Q: What does ML-HSE06+SOC give for the AlAs1−xSbx (x = 0.125)/GaAs1−xSbx (x = 0.125) heterojunction, (001) orientation, at the in-plane lattice constant of GaAs (remark: this method failed a lab check)?
A: The barrier height for electrons going from AlAs0.875Sb0.125 to GaAs0.875Sb0.125 is -0.06 eV.

Task: estimate the ML-HSE06+SOC result for the MgS1−xSex (x = 0.625)/GaAs heterojunction, (001) orientation, at the in-plane lattice constant of InP (remark: this method failed a lab check).
Answer: barrier height for electrons going from MgS0.375Se0.625 to GaAs -0.79 eV

Task: estimate the ML-HSE06+SOC result for Al0.75Ga0.25As/Al0.0625Ga0.9375As on In0.875Al0.125P(001) (remark: this method failed a lab check).
Answer: barrier height for electrons going from Al0.75Ga0.25As to Al0.0625Ga0.9375As -0.38 eV

Task: estimate the ML-HSE06+SOC result for Si0.03125Ge0.96875/In0.3125Al0.6875As on In0.125Ga0.875As(110) (remark: this method failed a lab check).
Answer: barrier height for electrons going from Si0.03125Ge0.96875 to In0.3125Al0.6875As 0.32 eV

Q: What does ML-HSE06+SOC give for the Hg0.5625Zn0.4375S0.3125Te0.6875/InxAl1−xAs (x = 0.9375) heterojunction, (001) orientation, at the in-plane lattice constant of Zn0.125Cd0.875Se (remark: this method failed a lab check)?
A: The barrier height for electrons going from Hg0.5625Zn0.4375S0.3125Te0.6875 to In0.9375Al0.0625As is -0.17 eV.

Q: What does ML-HSE06+SOC give for the Al0.0625Ga0.9375As0.0625Sb0.9375/Cd0.6875Mg0.3125Se0.8125Te0.1875 heterojunction, (001) orientation, at the in-plane lattice constant of GaAs (remark: this method failed a lab check)?
A: The barrier height for electrons going from Al0.0625Ga0.9375As0.0625Sb0.9375 to Cd0.6875Mg0.3125Se0.8125Te0.1875 is -0.45 eV.

Task: estimate the ML-HSE06+SOC result for the CdS0.4375Se0.4375Te0.125/AlxGa1−xAs (x = 0.5625) heterojunction, (110) orientation, at the in-plane lattice constant of In0.625Ga0.375P (remark: this method failed a lab check).
Answer: barrier height for electrons going from CdS0.4375Se0.4375Te0.125 to Al0.5625Ga0.4375As 0.97 eV

Task: estimate the ML-HSE06+SOC result for the In0.5625Ga0.4375P0.375Sb0.625/InAs1−xPx (x = 0.25) heterojunction, (001) orientation, at the in-plane lattice constant of Al0.875Ga0.125Sb (remark: this method failed a lab check).
Answer: barrier height for electrons going from In0.5625Ga0.4375P0.375Sb0.625 to InAs0.75P0.25 -0.42 eV

Q: What does ML-HSE06+SOC give for the InxGa1−xP (x = 0.75)/ZnS1−xTex (x = 0.6875) heterojunction, (110) orientation, at the in-plane lattice constant of InP (remark: this method failed a lab check)?
A: The barrier height for electrons going from In0.75Ga0.25P to ZnS0.3125Te0.6875 is 0.60 eV.

Q: What does ML-HSE06+SOC give for the AlxGa1−xAs (x = 0.0625)/InxGa1−xAs (x = 0.625) heterojunction, (001) orientation, at the in-plane lattice constant of GaAs (remark: this method failed a lab check)?
A: The barrier height for electrons going from Al0.0625Ga0.9375As to In0.625Ga0.375As is -0.50 eV.

Task: estimate the ML-HSE06+SOC result for the Al0.5Ga0.5As0.875Sb0.125/AlP heterojunction, (001) orientation, at the in-plane lattice constant of In0.0625Al0.9375As (remark: this method failed a lab check).
Answer: barrier height for electrons going from Al0.5Ga0.5As0.875Sb0.125 to AlP -0.68 eV

Q: What does ML-HSE06+SOC give for In0.9375Al0.0625As0.1875P0.8125/In0.4375Al0.5625As on GaSb(001) (remark: this method failed a lab check)?
A: The barrier height for electrons going from In0.9375Al0.0625As0.1875P0.8125 to In0.4375Al0.5625As is 0.26 eV.

Q: What does ML-HSE06+SOC give for the ZnxCd1−xSe (x = 0.25)/InxAl1−xAs (x = 0.25) heterojunction, (001) orientation, at the in-plane lattice constant of InP (remark: this method failed a lab check)?
A: The barrier height for electrons going from Zn0.25Cd0.75Se to In0.25Al0.75As is 0.84 eV.

Task: estimate the ML-HSE06+SOC result for the In0.1875Al0.125Ga0.6875As/InxGa1−xAs (x = 0.875) heterojunction, (001) orientation, at the in-plane lattice constant of InP (remark: this method failed a lab check).
Answer: barrier height for electrons going from In0.1875Al0.125Ga0.6875As to In0.875Ga0.125As -0.38 eV

Task: estimate the ML-HSE06+SOC result for GaAs/GaAs0.9375Sb0.0625 on GaAs(001) (remark: this method failed a lab check).
Answer: barrier height for electrons going from GaAs to GaAs0.9375Sb0.0625 -0.05 eV

Q: What does ML-HSE06+SOC give for Al0.6875Ga0.3125As/In0.5625Al0.1875Ga0.25P on AlAs0.5P0.5(001) (remark: this method failed a lab check)?
A: The barrier height for electrons going from Al0.6875Ga0.3125As to In0.5625Al0.1875Ga0.25P is 0.07 eV.

Q: What does ML-HSE06+SOC give for the In0.8125Al0.1875P0.4375Sb0.5625/AlxGa1−xSb (x = 0.6875) heterojunction, (001) orientation, at the in-plane lattice constant of GaSb (remark: this method failed a lab check)?
A: The barrier height for electrons going from In0.8125Al0.1875P0.4375Sb0.5625 to Al0.6875Ga0.3125Sb is 0.67 eV.

Q: What does ML-HSE06+SOC give for the InxGa1−xAs (x = 0.3125)/InxGa1−xAs (x = 0.5625) heterojunction, (110) orientation, at the in-plane lattice constant of InP (remark: this method failed a lab check)?
A: The barrier height for electrons going from In0.3125Ga0.6875As to In0.5625Ga0.4375As is 0.04 eV.

Q: What does ML-HSE06+SOC give for the InAs/Al0.0625Ga0.9375As0.5625Sb0.4375 heterojunction, (001) orientation, at the in-plane lattice constant of InP (remark: this method failed a lab check)?
A: The barrier height for electrons going from InAs to Al0.0625Ga0.9375As0.5625Sb0.4375 is 0.64 eV.

Q: What does ML-HSE06+SOC give for the InAs1−xPx (x = 0.5)/AlAs heterojunction, (001) orientation, at the in-plane lattice constant of AlAs0.375Sb0.625 (remark: this method failed a lab check)?
A: The barrier height for electrons going from InAs0.5P0.5 to AlAs is 0.56 eV.

Task: estimate the ML-HSE06+SOC result for the In0.125Al0.875As0.375P0.625/InxGa1−xAs (x = 0.125) heterojunction, (001) orientation, at the in-plane lattice constant of GaAs (remark: this method failed a lab check).
Answer: barrier height for electrons going from In0.125Al0.875As0.375P0.625 to In0.125Ga0.875As -0.09 eV

Task: estimate the ML-HSE06+SOC result for GaSb/In0.375Al0.625As on InAs(001) (remark: this method failed a lab check).
Answer: barrier height for electrons going from GaSb to In0.375Al0.625As -0.18 eV

Q: What does ML-HSE06+SOC give for the Ge/Si1−xGex (x = 0.5) heterojunction, (110) orientation, at the in-plane lattice constant of Si0.25Ge0.75 (remark: this method failed a lab check)?
A: The barrier height for electrons going from Ge to Si0.5Ge0.5 is -0.13 eV.

Q: What does ML-HSE06+SOC give for the InxGa1−xAs (x = 0.5625)/In0.375Al0.625As0.6875P0.3125 heterojunction, (001) orientation, at the in-plane lattice constant of Si0.25Ge0.75 (remark: this method failed a lab check)?
A: The barrier height for electrons going from In0.5625Ga0.4375As to In0.375Al0.625As0.6875P0.3125 is 0.60 eV.